# Neural-network predictions for materials that may not exist

NaZn4As3 in P4/mmm was studied in ML-DFT-HSE06, where its predicted minimum direct band gap with spin-orbit coupling equals 0.6 eV.
La2ZnNiO6 in Pca21 was studied in ML-DFT-r2SCAN, where its predicted minimum direct band gap with spin-orbit coupling equals 1.0 eV.
Within ML-DFT-HSE06, niobium iron palladium germanide (Nb$_{2}$FePdGe$_{2}$) in I$\bar{4}$2d, tetragonal is found to have a predicted minimum direct band gap with spin-orbit coupling of 1.3 eV.
C$_{18}$H$_{14}$ScCl$_{2}$PS in P$\bar{1}$, triclinic was studied in ML-r2SCAN+rVV10, where its predicted minimum direct band gap with spin-orbit coupling equals 3.0 eV.
Within ML-DFT-r2SCAN, RbH$_{2}$Br$_{3}$O$_{9}$ in P1, triclinic is found to have a predicted minimum direct band gap with spin-orbit coupling of 4.5 eV.
TlAlGeO$_{4}$ in P31c, trigonal was studied in ML-GW (G0W0@r2SCAN), where its predicted minimum direct band gap with spin-orbit coupling equals 6.2 eV.
barium cadmium selenide (Ba$_{2}$CdSe$_{3}$) in Pnma, orthorhombic was studied in ML-DFT-HSE06, where its predicted minimum direct band gap with spin-orbit coupling equals 2.4 eV.
gadolinium aluminum rhodium oxide (Gd$_{4}$Al$_{6}$Rh$_{2}$O$_{17}$) in P$\bar{1}$, triclinic was studied in ML-DFT-HSE06, where its predicted minimum direct band gap with spin-orbit coupling equals 3.0 eV.
Within ML-DFT-r2SCAN, rubidium thallium indium fluoride (RbTl$_{2}$In$_{3}$F$_{12}$) in R$\bar{3}$m, rhombohedral is found to have a predicted minimum direct band gap with spin-orbit coupling of 4.5 eV.
Within ML-r2SCAN+rVV10, sodium titanium sulfide (Na$_{8}$Ti$_{8}$S$_{31}$) in P1, triclinic is found to have a predicted minimum direct band gap with spin-orbit coupling of 1.2 eV.
Within ML-r2SCAN+rVV10, Ba$_{2}$SiSe$_{4}$ in P2$_{1}$/m, monoclinic is found to have a predicted minimum direct band gap with spin-orbit coupling of 2.7 eV.
TeRuS in P2$_{1}$/c, monoclinic was studied in ML-DFT-HSE06, where its predicted minimum direct band gap with spin-orbit coupling equals 1.5 eV.
Within ML-DFT-HSE06, C$_{20}$H$_{20}$Br$_{4}$Hf$_{2}$N$_{4}$ in P$\bar{1}$, triclinic is found to have a predicted minimum direct band gap with spin-orbit coupling of 3.4 eV.
Within ML-DFT-r2SCAN, MgCdB$_{2}$F$_{10}$ in P2$_{1}$/c, monoclinic is found to have a predicted minimum direct band gap with spin-orbit coupling of 6.7 eV.
Within ML-DFT-HSE06, SrPbO2 in P21/c is found to have a predicted minimum direct band gap with spin-orbit coupling of 3.0 eV.
Within ML-DFT-HSE06, Be2Br3Cl in Cm is found to have a predicted minimum direct band gap with spin-orbit coupling of 6.7 eV.
AsP$_{3}$Se$_{9}$ in Cc, monoclinic was studied in ML-r2SCAN+rVV10, where its predicted minimum direct band gap with spin-orbit coupling equals 1.5 eV.
Within ML-DFT-HSE06, Ba$_{2}$HgTeO$_{6}$ in C2/m, monoclinic is found to have a predicted minimum direct band gap with spin-orbit coupling of 2.6 eV.
Within ML-r2SCAN+rVV10, rubidium lithium vanadium sulfide (Rb$_{2}$LiVS$_{4}$) in Fddd, orthorhombic is found to have a predicted minimum direct band gap with spin-orbit coupling of 1.9 eV.
LiTiNiAl in F-43m was studied in ML-DFT-HSE06, where its predicted minimum direct band gap with spin-orbit coupling equals 1.3 eV.
Within ML-DFT-HSE06, LiAcAsH in P3m1, trigonal is found to have a predicted minimum direct band gap with spin-orbit coupling of 2.4 eV.
Within ML-r2SCAN+rVV10, Ba$_{2}$SAt$_{2}$ in P$\bar{3}$m1, trigonal is found to have a predicted minimum direct band gap with spin-orbit coupling of 2.8 eV.
Be$_{4}$Al$_{2}$Cr$_{3}$NiS$_{13}$ in R3m, rhombohedral was studied in ML-DFT-HSE06, where its predicted minimum direct band gap with spin-orbit coupling equals 1.2 eV.
potassium sodium iridium chloride (K$_{2}$NaIrCl$_{6}$) in Fm$\bar{3}$m, cubic was studied in ML-DFT-r2SCAN, where its predicted minimum direct band gap with spin-orbit coupling equals 1.9 eV.
Within ML-DFT-r2SCAN, K$_{2}$MoO$_{2}$Cl$_{4}$ in Ama2, orthorhombic is found to have a predicted minimum direct band gap with spin-orbit coupling of 2.5 eV.
lanthanum silver fluoride (LaAg$_{3}$F$_{6}$) in P2$_{1}$/c, monoclinic was studied in ML-DFT-HSE06, where its predicted minimum direct band gap with spin-orbit coupling equals 3.5 eV.
Within ML-DFT-r2SCAN, gold scandium gallium oxide (Au$_{2}$ScGaO$_{6}$) in P2$_{1}$/c, monoclinic is found to have a predicted minimum direct band gap with spin-orbit coupling of 1.9 eV.
Within ML-DFT-r2SCAN, Cs$_{5}$IO$_{6}$ in C2/m, monoclinic is found to have a predicted minimum direct band gap with spin-orbit coupling of 2.3 eV.
Cd2Zn3O5 in C2 was studied in ML-DFT-r2SCAN, where its predicted minimum direct band gap with spin-orbit coupling equals 0.5 eV.
Within ML-GW (G0W0@r2SCAN), lanthanum gadolinium yttrium oxide (LaGd$_{14}$YO$_{24}$) in Pca2$_{1}$, orthorhombic is found to have a predicted minimum direct band gap with spin-orbit coupling of 5.6 eV.
cesium potassium lithium iodide (CsKLi$_{2}$I$_{4}$) in P2/m, monoclinic was studied in ML-DFT-HSE06, where its predicted minimum direct band gap with spin-orbit coupling equals 4.6 eV.
aluminum tantalum niobium oxide (Al$_{8}$TaNb$_{7}$O$_{32}$) in P2, monoclinic was studied in ML-DFT-r2SCAN, where its predicted minimum direct band gap with spin-orbit coupling equals 3.6 eV.